To the reader: each result here is what a machine-learned model estimates the named functional would give, not a calculation or measurement. Some random noise has been added.

When the Au_Si–O_Ge complex in zincblende SiGe (an ordered alloy) is treated with ML-predicted HSE06, the pair binding energy (positive = bound) for neutral defects is 1.7 eV.
The ML-predicted HSE06 prediction for the binding energy E_b for neutral defects (> 0 is attractive) of the complex formed by a phosphorus substitutional on hafnium and a phosphorus substitutional on oxygen in monoclinic HfO2 (#14) is 4.7 eV.
The value we adopt for the ML-predicted r2SCAN film-substrate work of separation (including relaxation, with the impurity remaining on the surface where it is more stable) of the Au (111)/Nb2O5 (111) interface after the addition of O at 5.0 atoms per nm² (remark: not checked against measurements) is 0.40 J/m².
With ML-predicted r2SCAN, the segregation energy (minimum dopant energy over interface sites minus its energy within the semiconductor) for one B atom in an interstitial position at the interface that Si (100) forms with Hf2Ni (remark: an idealized interface) is -3.0 eV.
The ML-predicted HSE06 prediction for the pair binding energy (neutral defects, energy cost of separating the pair) of a vacancy–Ca defect pair (V_Si–Ca_N) in Si2N2O (Cmc21, No. 36) is 7.54 eV.
For the work of separation (relaxed separated slabs minus the joined interface, per unit area, with the impurity on its preferred side) of a film of Ni (111) on rock salt-structured TaN (001) with H at 1/4 monolayer coverage at the interface (remark: not checked against measurements), ML-predicted r2SCAN yields 2.92 J/m².
The ML-predicted r2SCAN functional places the film-substrate work of separation (including relaxation, with the impurity remaining on the surface where it is more stable) for the Ir (111)/CaWO4 (001) interface with an amount of Cl equivalent to 0.15 ML (remark: not checked against measurements) at 0.0 J/m².
For reference, the ML-predicted r2SCAN segregation energy (best interface site versus semiconductor bulk, negative values favour pile-up) for an interface between Pt2Sn3 and Si (110) containing Be substituting for Si (remark: an idealized interface) is -1.74 eV.
Within the ML-predicted HSE06 approximation, the association energy for neutral defects (positive if bound) for a nearest-neighbor Nb_Mg–Zr_i pair in MgO (magnesium oxide) (Fm-3m) takes the value about 3.53 eV.
Q: What is the ML-predicted r2SCAN relaxed work of separation for the Rh (111)/Pt-ended PtCoO2 (0001) interface after the addition of 12.5 F atoms per square nanometre (remark: not checked against measurements)? A: about 2.2 J/m².
The ML-predicted r2SCAN data give the bulk-to-interface transfer energy (dopant energy at the best interface site minus that in the semiconductor) for a single Mo interstitial at the Ba0.8La0.2O1.1/Si (100) interface (remark: an idealized interface; a learned potential made the glass) as -1.0 eV.
We report the ML-predicted HSE06 stepwise interstitial binding energy for a vacant site bordered by two Si in substitutional positions in diamond-cubic Ge (Fd-3m) after capturing the Ag interstitial (remark: all defects neutral) as about 4.3 eV.
The ML-predicted HSE06 data give the E_b (energy released on pairing) for neutral pair from neutral constituents for a nearest-neighbor La_Ge–Ru_Ge pair in zinc-blende GeSi (atomically ordered alloy) as 1.2 eV.
Within the ML-predicted HSE06 approximation, the binding energy E$_{b}$ (neutral pair from neutral constituents, energy released on pairing) for P$_{S}$–N$_{i}$ in zinc-blende ZnS takes the value about 2.3 eV.
Result for interstitial Ag next to interstitial B in hexagonal La2O3 (P-3m1), ML-predicted HSE06 level, binding energy (positive if they attract) (between neutral defects): 2.1 eV.
System: the Hf0.5Zr0.5O1.45N0.36/Si (100) interface with interstitial Cu (remark: an idealized interface; a learned potential made the glass); functional: ML-predicted r2SCAN; segregation energy (best interface site versus semiconductor bulk, negative values favour pile-up): about -1.16 eV.
